Neural-network predictions for real and hypothetical materials:

* P-3m1 Ti2O(01-11) on R-3m RbSmO2(10-14), fit 3: ML-r2SCAN+rVV10 with HSE06 band edges (remark: this method failed a lab check; 4f levels left out) electron barrier 0.6 eV
* a-Si20.1Ta8.8B3.6O67.5: ML-r2SCAN+rVV10 (remark: a learned potential made the glass) Young's modulus 63 GPa
* cubic LiPaF6 (Ia-3, No. 206), (110) face: ML-r²SCAN surface energy 0.2 J/m2
* orthorhombic MgNiTiO(PO4)2 (Pnma, No. 62): ML-r2SCAN+U+rVV10 energy of formation -2.6 eV/atom
* zinc-blende ZnTe(100) covered by tetragonal V8N(100): ML-r2SCAN+rVV10 with HSE06 band edges (remark: this method failed a lab check) electron barrier 1.3 eV
* Pr10Ga3CoNiSn4 (C2/m), Co and Pr on each other's sites, charge: 0: ML-r²SCAN energy to exchange two nearby atoms 2.8 eV
* interface of GaAs with Zn0.75Cd0.25S0.625Se0.375, pseudomorphic on Zn0.6875Cd0.3125Se(001): ML-HSE06 with spin–orbit coupling (remark: this method failed a lab check) electron barrier from the first layer into the second 0.1 eV
* tetragonal V (I4/mmm, No. 139), dilute Nb impurity: ML-r²SCAN heat of solution from its element 0.3 eV
* tetragonal Ba11Sr2Zn6SnO3 (P4/nmm, No. 129): ML-r2SCAN+rVV10 energy of formation -0.9 eV/atom
* orthorhombic FeNbO4 (Pnma, No. 62), (010) face: ML-r2SCAN+U+rVV10 surface energy 0.8 J/m2
* amorphous barium-arsenic-antimony (28 at.% Ba, 38 at.% As and 34 at.% Sb): ML-r2SCAN with HSE06's shift (remark: a learned potential made the glass; this method failed a lab check) estimated Tauc gap 1.1 eV
* Mo2AsO7F2 (C2/c): ML-r2SCAN+U bulk modulus 56 GPa
* Pm-3m LiTl(110) on Fm-3m KBr(100): ML-r2SCAN+rVV10 with HSE06 band edges (remark: this method failed a lab check) electron barrier 1.3 eV
* monoclinic Y2Tl4CdTe2I8 (Cc, No. 9): ML-r2SCAN+rVV10 mean electron mass 0.8 m_e
* In5P12Te5 (Pm): ML-HSE06 estimated band gap 0.0 eV
* Fr4K8Ag12As7P (C2/c), (100) surface, from the bulk band edges: ML-r²SCAN ionization energy 2.4 eV
* monoclinic Cu8Si5Hg2S16 (C2, No. 5): ML-r²SCAN bulk modulus 79 GPa
* triclinic Mg4TiN4 (P-1, No. 2): ML-r²SCAN static permittivity 13
* cubic TaW2Mo (Fm-3m, No. 225): ML-r²SCAN bulk modulus 281 GPa
* amorphous Hf0.8Nb0.2O1.8N0.2 on 4H-SiC: ML-r2SCAN with hybrid band edges (remark: a learned potential made the glass; this method failed a lab check) electron barrier 0.1 eV
* amorphous In25Sb33Te28Se14: ML-r2SCAN with HSE06's shift (remark: a learned potential made the glass; this method failed a lab check) estimated Tauc gap 0.4 eV
* Cu with Ga in solid solution (750 K): ML-r²SCAN free energy of segregation to grain boundaries -0.2 eV
* rhombohedral ordered Sn0.5Ge0.5Se (R3m, No. 160), antisite selenium on the tin sublattice (Se_{Sn}), in the growth regime where the defect forms most readily: ML-r2SCAN+rVV10 with HSE06 band edges (remark: further charges may be stable) formation energy with Fermi level in mid gap 0.5 eV
* orthorhombic ordered Sc0.5Ga0.5N (Pna21, No. 33), (210) face: ML-r²SCAN surface energy 1.7 J/m2